Approximate values from a learned model for real and hypothetical materials (not first-principles results):

formula  symmetry  case  theory  remark  result
HfTa2CN2  R-3m  neutral Ta vacancy (V_{Ta}), Ta-rich conditions  ML-DFT (r2SCAN)  -  defect formation energy 1.0 eV
orthorhombic BaTiO3(100)/NiAs-type RhTe(10-10) interface  -  -  ML-r²SCAN+rVV10  this method failed a lab check  work of separation (WoS) 0.5 J/m2
Rb4Cu3Cl10  I4/mmm  -  ML-r²SCAN+rVV10  -  plasma frequency ω_p 1.9 eV
Ba3HfF10  Cmcm  Ta replacing Hf (Ta_{Hf})  ML-r²SCAN with HSE06 band edges  further charges may be stable  (+1/0) charge transition level above the VBM 6.1 eV
Sc2Al2Si11C11O6  P3m1  -  ML-DFT (r2SCAN)  -  electronic dielectric permittivity ε_el (r2SCAN meta-GGA) 5.8
KTa0.5Nb0.5O3/LaAlO3 heterojunction, coherently strained to (001)-oriented LSAT  -  -  an ML model of a dielectric-dependent hybrid+SOC  this method failed a lab check  valence band offset of KTa0.5Nb0.5O3 with respect to LaAlO3 -0.1 eV
hexagonal AlN(10-10)/4H SiC(10-10) interface  -  -  ML-r²SCAN+rVV10  this method failed a lab check  work of separation (WoS) 2.9 J/m2
Co–Ni–Al–Si glass (63 at.% Co, 18 at.% Ni, 14 at.% Al and 5 at.% Si)  -  -  ML-DFT (r2SCAN)  a learned potential made the glass; the modulus is about 15% above a fully relaxed glass's  tensile modulus 150 GPa
SrPb5Be24Hf6O42  P31m  -  ML-DFT (r2SCAN)  -  static dielectric constant ε_0 22
C12H10N10Zn  P-1  C and N on each other's sites, charge: 0  ML-r²SCAN+rVV10  -  energy required to interchange two atoms on nearby lattice sites 0.5 eV
Sr2TiO3F2  P4/nmm  antisite O on the F sublattice (O_{F})  ML-hybrid DFT (HSE06)  further charges may be stable  acceptor ionization energy (0/-1) 0.6 eV
BaGaAlS4  P4/nbm  N replacing S (N_{S})  ML-r²SCAN with HSE06 band edges  further charges may be stable  acceptor ionization energy (0/-1) 1.5 eV
Mg2La on BAs(001)  -  -  ML-DFT (r2SCAN)  -  interfacial energy -0.9 J/m2
LiAg2InCl6  R3  -  ML-DFT (r2SCAN)  -  estimated band gap 2.5 eV
La2Cu3AsPd10Pt2  P2/m  (010) surface  ML-DFT (r2SCAN)  -  γ_surf 1.5 J/m2
ScNi4Mg2  Pnnm  (110) surface plane  ML-RPBE  -  RPBE ΔE_ads(*S) -2.5 eV